These calculated values have been blurred a little, so none is exact.

The approximate r2SCAN value of the band line-up shift (Si0.75Ge0.25 minus Si) for the Si0.75Ge0.25/Si(001) heterostructure with an interfacial Ge or Si atom replaced by N (1.69·10¹⁴ at./cm²) (remark: another sort of site lies lower; the alloy is an ordered stand-in; a nearly equal site gives another shift) is 0.05 eV.
For Pb in place of Ge at the interface of GaAs on Ge(001) (0.78×10¹⁴ per cm²), the band line-up shift (GaAs minus Ge) expected from approximate r2SCAN is about 0.01 eV.
The approximate r2SCAN number for the band line-up shift (GaAs minus Ge) of Sn in place of Ge at the interface of GaAs on Ge(001) (1.55×10¹⁴ per cm²) is about 0.0 eV.
Approximate r2SCAN band line-up shift (Si0.75Ge0.25 minus Si) for Sn in place of Ge or Si at the interface of Si0.75Ge0.25 on Si(001) (1.69×10¹⁴ per cm²) (remark: the alloy is an ordered stand-in): 0.0 eV.
Next is Al- or Ga-site Mn at the Al0.25Ga0.75N-on-GaN(0001) interface (2.85·10¹⁴ at./cm²), where approximate HSE06 puts the change in the band offsets of Al0.25Ga0.75N relative to GaN at about 0.11 eV.
As for N in place of P at the interface of In0.5Al0.5P on In0.5Ga0.5P(001) (1.55×10¹⁴ per cm²), the change in the band offsets of In0.5Al0.5P relative to In0.5Ga0.5P with approximate r2SCAN comes out at about -0.01 eV.
The predicted change in the band offsets of In0.5Al0.5P relative to In0.5Ga0.5P for substitutional Sb on the P site at the In0.5Al0.5P/In0.5Ga0.5P(001) interface (1.55·10¹⁴ at./cm²), using approximate r2SCAN, is 0.00 eV.
The value we adopt for the approximate HSE06 change in the band offsets of Al0.5Ga0.5As relative to GaAs of substitutional P on the As site at the Al0.5Ga0.5As/GaAs(001) interface (1.56·10¹⁴ at./cm²) is 0.02 eV.
Based on approximate HSE06, the change in the band offsets of Al0.25Ga0.75As relative to GaAs for Al- or Ga-site In at the Al0.25Ga0.75As-on-GaAs(001) interface (1.56·10¹⁴ at./cm²) is estimated at about -0.01 eV.
According to approximate r2SCAN, the band line-up shift (Si0.5Ge0.5 minus Si) for the Si0.5Ge0.5/Si(111) heterostructure with an interfacial Ge or Si atom replaced by C (1.95·10¹⁴ at./cm²) (remark: the alloy is an ordered stand-in) equals -0.10 eV.
Estimated change in the band offsets of In0.5Al0.5As relative to In0.5Ga0.5As for Sb in place of As at the interface of In0.5Al0.5As on In0.5Ga0.5As(001) (0.72×10¹⁴ per cm²) (approximate r2SCAN): about 0.00 eV.
